formula  space group  functional  remark  result
film of Zn(0001) on BaO-terminated BaTiO3(001)  -  ML-r²SCAN+rVV10 with HSE06 band edges  -  Schottky barrier Φn 1.05 eV
BiTaO4  P2/c  ML-r2SCAN  -  effective mass of a hole (m*h) 0.97 m_e
SrRbI3  #53  ML-r2SCAN  -  estimated band gap 4.54 eV
AgPdYSr  #38  ML-r2SCAN  -  modulus of elasticity in shear 20.3 GPa
amorphous Si0.45Al0.43Hf0.12O0.93N0.57  -  ML-r2SCAN  a learned potential made the glass  low-frequency dielectric constant 9.2
CaWO4(112)/As2Te3(201)  -  ML-r²SCAN+rVV10  this method failed a lab check  work of interfacial separation 0.29 J m⁻²
V3Pd on 3C-SiC(110)  -  ML-r2SCAN  -  interfacial energy per unit area (γ_int) 1.75 J m⁻²
amorphous 86SnO2-14MgO (mol%)  -  ML-r²SCAN+rVV10  a learned potential made the glass  Young's modulus of elasticity 129 GPa